Every entry in this file is a machine-learned estimate of what the listed functional would return, not a calculated or measured result. Some random noise has been added.

In surrogate HSE06, the pairwise binding energy associated with one Co atom in place of a host Ga atom in the first coordination shell of a single Si atom replacing P in GaP (F-43m) (remark: all defects neutral) is 0.39 eV.
Next is the first-neighbour pair formed by the F_As substitutional defect and substitutional O on the As site in zinc-blende GaAs, where surrogate HSE06 puts the binding energy (cost of moving the two defects far apart, all species neutral) at 0.74 eV.
With surrogate HSE06, the pair stabilization energy (energy saved by combining two neutral defects into a neutral complex) for Cl at an interstitial site adjacent to the V_Sn defect in SnO (P4/nmm) is 0.8 eV.
In the case of Ba at a site normally held by Be as a nearest neighbour of the N interstitial in BeO (P63mc), the pair binding strength (energy by which the neutral pair lies below its separate neutral constituents) from surrogate HSE06 is 1.0 eV.
For the nearest-neighbour configuration of N at a site normally held by O and an interstitial vanadium atom in β-Ga2O3, the surrogate HSE06 pair stabilization energy (energy saved by combining two neutral defects into a neutral complex) is 3.8 eV.
Our surrogate HSE06 estimate of the complex binding energy (sum of the two neutral formation energies minus that of the neutral pair) for a single Hf interstitial and the Na-on-Cu substitution in adjacent positions in the cuprite Cu2O lattice is 0.7 eV.
We report the surrogate HSE06 pairing energy (isolated neutral defects minus neutral pair, positive if bound) for ZnS with substitutional F on the S site sitting right next to Si at a site normally held by S as 2.8 eV.
The value we adopt for the surrogate HSE06 binding energy of Y substituting for Zn and an empty O lattice site side by side in crystalline InGaZnO4, with Ga and Zn ordered in rows (remark: all defects neutral) is -0.6 eV.
Within surrogate HSE06, the pair dissociation energy (energy needed to split the neutral pair into isolated neutral defects) for α-Al2O3 containing Sb on the O sublattice and C substituting for O as nearest neighbours comes to 2.4 eV.
The surrogate HSE06 number for the defect-defect binding energy of the Ta interstitial adjacent to substitutional Si on the Al site in LaAlO3 (R-3c) (remark: all defects neutral) is 0.25 eV.
